At the ML-DFT (r2SCAN) level, Ca₂AuZn₃(001) surface (space group Immm) shows a surface energy of 0.8 J/m².
According to ML-DFT (r2SCAN), Pd solute in Au at 850 K has a free energy of segregation to grain boundaries of -0.1 eV.
According to ML-r²SCAN+rVV10 with HSE06 band edges, zinc gallate (100) with a tungsten mononitride (101̄0) overlayer (remark: this method failed a lab check) has an electron barrier of 0.5 eV.
At the ML-DFT (r2SCAN) level, Mo₃Fe₃B₈ (space group Pmm2) shows an energy of formation of -0.3 eV per atom.
At the ML-DFT (r2SCAN) level, PbSnTe₂(130) surface (space group Pmc2₁) shows an ionization potential of 4.6 eV.
At the ML-DFT (r2SCAN) level, Cu₂TaO₄ (space group I4₁/amd) shows a shear modulus of 31 GPa.
At the ML-DFT (r2SCAN) level, a stack with a mixed oxide of cerium (75%) and titanium (25%) between amorphous SiO₂ and amorphous HfO₂ (remark: a learned potential made the glass; this method failed a lab check; the HfO2 is largely crystalline) shows a threshold shift of -0.45 V.
At the ML-r²SCAN+U level, AuTa₁₆Mo₇S₄₈ (space group P1̄) shows a shear modulus of 23 GPa.
According to ML-r²SCAN+rVV10, SnAsTe₃ (space group R3m) has a plasma frequency of 3.5 eV.
According to ML-r²SCAN with HSE06 band edges, a vanadium-for-Pa substitution in Y₃PaO₇ (space group C222₁) (remark: further charges may be stable) has a transition level above valence band (0/-1) of 2.6 eV.
According to ML-DFT (r2SCAN), Ba₃Sr₅Sb₂F₂₆ (space group R3̄m) has a hole mass of 12 m_e.
At the ML-r²SCAN+rVV10 with HSE06 band edges level, lutetium niobate (221̄) with a lead(110) overlayer, fit 3 (remark: this method failed a lab check) shows an electron barrier of 1.0 eV.